Ho6SiGe7N8 (I-4) was studied in ML-DFT (r2SCAN), where its electrical resistivity at 300 K equals 53 μΩ cm.